Estimates, from a fitted model

For each compound: ML-estimated fundamental gap [electronvolts]; ML-estimated volume per atom [Å³]; ML-estimated ion-clamped dielectric constant; ML-estimated static dielectric constant; ML-estimated bulk modulus [GPa]
K2Ge(TeS3)2, 2.20 28 5.4 11.8 18
Gd₂FePO₆, 2.38 12.0 3.9 14.4 150
AgCo₂As₃O₁₀, 2.81 12.3 3.6 9.0 90
BaGe₅Te₈, 0.79 31 15 26.9 27
Li₄SO₅, 7.55 10.1 2.3 6.2 55
AgMnAsS₃ (C2/c), 1.92 21 7.5 14.1 41
Ni₂W₃O₈, 1.86 10.6 5.6 11.4 190
Bi₂TeI₀.₅Br₀.₅, 0.27 36 14 40.2 36